Surrogate-model predictions

We ran ML-r2SCAN on the -3 state of Ga_In–V_In pair in bixbyite In2O3 and found that its migration enthalpy is 2.13 eV.

When the Mg interstitial, q = 0 in wurtzite AlN is calculated with ML-estimated r2SCAN, the migration energy is 1.21 eV.